Estimated by a model fitted to DFT

monoclinic HfO2, Cu substituting for Hf and the N-on-O substitution on neighbouring sites by surrogate HSE06 (remark: shallow levels aren't counted) → transition level above valence band (+3/+2) 0.95 eV
monoclinic ZrO2, single F interstitial as a nearest neighbour of one Co atom in an interstitial position by estimated HSE06 (remark: shallow levels aren't counted) → ε(+1/0) above the valence band maximum 2.88 eV
wurtzite AlN (P63mc), Na atom at an interstitial site beside substitutional Ti on the Al sublattice by surrogate HSE06 (remark: shallow levels aren't counted) → energy of the +2/+1 transition above the valence band top 2.83 eV
corundum (Al2O3), one C atom in place of a host O atom as a nearest neighbour of the Be_Al substitutional defect by ML-HSE06 (remark: shallow levels aren't counted) → -1/-2 ionization level above the VBM 4.69 eV
alpha-quartz SiO2, C_O-Be_i pair by estimated HSE06 (remark: shallow levels aren't counted) → thermodynamic +2/+1 level above the valence band 1.15 eV
InGaZnO4 (P2/m), single Al atom replacing Zn paired with S occupying one O site at nearest-neighbour distance, an ordered alloy by estimated HSE06 (remark: shallow levels aren't counted) → location of ε(+3/+1) above the valence band edge 0.67 eV
bixbyite In2O3, Be replacing an In atom next to Cu at an In site by ML-predicted HSE06 (remark: shallow levels aren't counted) → thermodynamic +1/0 level above the valence band 0.92 eV
4H-silicon carbide, defect pair of titanium on the silicon site and vanadium in an interstitial position by ML-HSE06 (remark: shallow levels aren't counted) → (-/0) charge transition level above the VBM 2.68 eV